crystal  functional  remark  result
amorphous (SiO$_2$)$_{0.974}$(Sc$_2$O$_3$)$_{0.026}$  ML-r2SCAN meta-GGA  a learned potential made the glass  predicted E$_{gap}$ (incl. tail states) 5.10 eV
amorphous Ga$_{55}$Si$_{15}$Se$_{23}$S$_7$ (at.%)  ML-HSE06 hybrid DFT  a learned potential made the glass  predicted E$_g$ excluding tail states 2.08 eV
amorphous (SiO$_2$)$_{0.765}$(Al$_2$O$_3$)$_{0.176}$(TiO$_2$)$_{0.059}$  ML-HSE06 hybrid DFT  a learned potential made the glass  predicted E$_{gap}$ (incl. tail states) 4.78 eV
amorphous Ga$_{11}$Ge$_{37}$As$_{10}$S$_{42}$ (at.%)  ML-r2SCAN+D3  a learned potential made the glass  predicted E$_g$ excluding tail states 1.55 eV
amorphous Ge$_8$Sb$_4$Te$_{88}$ (at.%)  ML-r2SCAN+D3  a learned potential made the glass  predicted E$_g$ excluding tail states 0.87 eV
amorphous Ge$_{18}$Si$_{13}$Se$_{50}$S$_{19}$ (at.%)  ML-r2SCAN+D3  a learned potential made the glass  predicted E$_g$ excluding tail states 1.99 eV
amorphous (SiO$_2$)$_{0.601}$(La$_2$O$_3$)$_{0.238}$(Y$_2$O$_3$)$_{0.161}$  ML-r2SCAN meta-GGA  a learned potential made the glass  predicted E$_{gap}$ (incl. tail states) 4.52 eV
amorphous Si$_{0.54}$Y$_{0.24}$La$_{0.22}$O$_{1.615}$N$_{0.103}$  ML-r2SCAN meta-GGA  a learned potential made the glass  predicted E$_{gap}$ (incl. tail states) 4.05 eV
amorphous Ge44Te56  ML-r2SCAN+D3  a learned potential made the glass  predicted E$_g$ excluding tail states 0.93 eV
amorphous Ge$_{11}$As$_{10}$Sb$_7$Se$_{72}$ (at.%)  ML-r2SCAN+D3  a learned potential made the glass  predicted E$_g$ excluding tail states 1.63 eV
amorphous (MgO)$_{0.544}$(Y$_2$O$_3$)$_{0.215}$(SiO$_2$)$_{0.19}$(Ta$_2$O$_5$)$_{0.051}$  ML-HSE06 hybrid DFT  a learned potential made the glass  predicted E$_{gap}$ (incl. tail states) 5.15 eV
amorphous Ga$_8$Ge$_{20}$Te$_{18}$Se$_{54}$ (at.%)  ML-r2SCAN+D3  a learned potential made the glass  predicted E$_g$ excluding tail states 1.40 eV
amorphous As$_{34}$Te$_{66}$ (at.%)  ML-HSE06 hybrid DFT  a learned potential made the glass  predicted E$_g$ excluding tail states 1.27 eV
amorphous Ge$_{28}$As$_{26}$Se$_5$S$_{41}$ (at.%)  ML-HSE06 hybrid DFT  a learned potential made the glass  predicted E$_g$ excluding tail states 2.19 eV
amorphous (Ta$_2$O$_5$)$_{0.46}$(Al$_2$O$_3$)$_{0.39}$(Y$_2$O$_3$)$_{0.15}$  ML-r2SCAN meta-GGA  a learned potential made the glass  predicted E$_{gap}$ (incl. tail states) 3.89 eV
amorphous Al$_{0.59}$Si$_{0.35}$La$_{0.06}$O$_{1.482}$N$_{0.129}$  ML-r2SCAN meta-GGA  a learned potential made the glass  predicted E$_{gap}$ (incl. tail states) 3.67 eV
amorphous Ge$_{13}$Si$_{13}$As$_{32}$S$_{42}$ (at.%)  ML-r2SCAN+D3  a learned potential made the glass  predicted E$_g$ excluding tail states 1.84 eV
amorphous (SiO$_2$)$_{0.701}$(Al$_2$O$_3$)$_{0.299}$  ML-r2SCAN meta-GGA  a learned potential made the glass  predicted E$_{gap}$ (incl. tail states) 4.61 eV
amorphous Ge$_{30}$As$_{28}$S$_{42}$ (at.%)  ML-r2SCAN+D3  a learned potential made the glass  predicted E$_g$ excluding tail states 1.64 eV
amorphous Si$_{0.95}$Ta$_{0.05}$O$_{1.012}$N$_{0.675}$  ML-HSE06 hybrid DFT  a learned potential made the glass  predicted E$_{gap}$ (incl. tail states) 3.64 eV
amorphous Si56Mg24Ta20 oxynitride with 23% N  ML-r2SCAN meta-GGA  a learned potential made the glass  predicted E$_{gap}$ (incl. tail states) 2.92 eV
amorphous Ga$_{17}$Ge$_4$Sb$_{20}$Se$_{59}$ (at.%)  ML-r2SCAN+D3  a learned potential made the glass  predicted E$_g$ excluding tail states 1.66 eV
amorphous As40Te44Ge16  ML-HSE06 hybrid DFT  a learned potential made the glass  predicted E$_g$ excluding tail states 1.42 eV
amorphous Si$_{0.64}$Sr$_{0.22}$Ti$_{0.14}$O$_{1.024}$N$_{0.504}$  ML-r2SCAN meta-GGA  a learned potential made the glass  predicted E$_{gap}$ (incl. tail states) 2.27 eV
amorphous Si$_{0.56}$Y$_{0.33}$Sr$_{0.11}$O$_{1.031}$N$_{0.463}$  ML-HSE06 hybrid DFT  a learned potential made the glass  predicted E$_{gap}$ (incl. tail states) 4.39 eV
amorphous Ga$_{31}$Si$_{38}$Te$_{31}$ (at.%)  ML-r2SCAN+D3  a learned potential made the glass  predicted E$_g$ excluding tail states 1.38 eV
amorphous Si$_{13}$Te$_{10}$Se$_{77}$ (at.%)  ML-r2SCAN+D3  a learned potential made the glass  predicted E$_g$ excluding tail states 1.59 eV
amorphous La$_{0.56}$Si$_{0.44}$O$_{1.147}$N$_{0.382}$  ML-HSE06 hybrid DFT  a learned potential made the glass  predicted E$_{gap}$ (incl. tail states) 4.21 eV
amorphous Si63Sr24Sc13 oxide  ML-HSE06 hybrid DFT  a learned potential made the glass  predicted E$_{gap}$ (incl. tail states) 5.61 eV
amorphous Si24As15Ga12S49  ML-r2SCAN+D3  a learned potential made the glass  predicted E$_g$ excluding tail states 2.11 eV
amorphous Ga$_5$Ge$_{35}$Sb$_{26}$Se$_{34}$ (at.%)  ML-HSE06 hybrid DFT  a learned potential made the glass  predicted E$_g$ excluding tail states 1.46 eV
amorphous (Ta$_2$O$_5$)$_{0.292}$(Ga$_2$O$_3$)$_{0.246}$(MgO)$_{0.369}$(TiO$_2$)$_{0.092}$  ML-HSE06 hybrid DFT  a learned potential made the glass  predicted E$_{gap}$ (incl. tail states) 4.68 eV